Machine-learning estimates, not calculations

Fm-3m Ag(111) on Pm-3m Sc3InN(110) | surrogate r2SCAN+rVV10 | separation work: 1.89 J m-2
P-6m2 LiPd(10-10) on P213 PdGa(100) | surrogate r2SCAN+rVV10 | separation work: 2.86 J m-2
SrSn(010) [Cmcm]/SrCaSi(100) [Pnma] interface | surrogate r2SCAN+rVV10 (remark: this method failed a lab check: work of separation) | separation work: 0.94 J m-2
Hf₂Si(101) [I4/mcm]/Cu(111) [Fm-3m] interface | surrogate r2SCAN+rVV10 | separation work: 3.21 J m-2
Mo(110) [Im-3m]/CuInSe₂(101) [I-42d] interface | surrogate r2SCAN+rVV10 (remark: this method failed a lab check: work of separation) | separation work: 2.61 J m-2
LaPd₃(111) [Pm-3m]/CdBr₂(0001) [P6₃mc] interface | surrogate r2SCAN+rVV10 (remark: this method failed a lab check: work of separation) | separation work: 0.54 J m-2
CuSe₂(010) [Pnnm]/Ti₃Ge(110) [I-4] interface | surrogate r2SCAN+rVV10 | separation work: 3.06 J m-2
V₃Ge(100) [Pm-3n]/Ni₃Ge(100) [Pm-3m] interface | surrogate r2SCAN+rVV10 | separation work: 4.87 J m-2